# Neural-network predictions (not calculations)

CsK15U6O12F31 [P4bm]; ML-r²SCAN; m*_DOS (electrons) 29 m0
Cs2AuBi [P21/m]; ML-r²SCAN; m*_DOS (electrons) 0.46 m0